Estimated by a model fitted to DFT

| crystal | functional | remark | result |
|---|---|---|---|
| hcp Lu(10-11) on orthorhombic YGe(001) | ML-r2SCAN+rVV10 | - | interface separation energy 2.14 J/m² |
| orthorhombic Ca2SnO4(010) on antifluorite Li2O(111) | ML-r2SCAN+rVV10 | - | interface separation energy 1.56 J/m² |
| Pm-3m HfRu(111) on Pnnm NiSb2(010) | ML-r2SCAN+rVV10 | - | interface separation energy 3.22 J/m² |
| orthorhombic W2C(101) on TiO2(100) [P4_2/mnm] | ML-r2SCAN+rVV10 | this method failed a lab check: work of separation | interface separation energy 1.97 J/m² |
| B2 PrMg(100) on hexagonal Nb4AlC3(0001) | ML-r2SCAN+rVV10 | - | interface separation energy 2.77 J/m² |
| Pm-3m PdCu3(100) on Pca21 ZrO2(100) | ML-r2SCAN+rVV10 | this method failed a lab check: work of separation | interface separation energy 1.31 J/m² |
| Pnma SrNbO3(010) on Pnma ZrPtGe(100) | ML-r2SCAN+rVV10 | - | interface separation energy 3.11 J/m² |
| wurtzite-type GaN(11−20)/Ag(001) interface | ML-r2SCAN+rVV10 | this method failed its lab check | work of interfacial separation per unit area 1.24 J/m² |
| Im-3m W(110) on Fd-3m HfW2(111) | ML-r2SCAN+rVV10 | - | interface separation energy 6.45 J/m² |
| cubic HoTl(110) on antiperovskite Ti3InN(110) | ML-r2SCAN+rVV10 | - | interface separation energy 3.04 J/m² |
| cubic ScPt3(100) on monoclinic La2Si2O7(001) | ML-r2SCAN+rVV10 | this method failed a lab check: work of separation | interface separation energy 1.37 J/m² |
| hexagonal SrCuAs(11-20) on rhombohedral RbSmS2(0001) | ML-r2SCAN+rVV10 | - | interface separation energy 0.47 J/m² |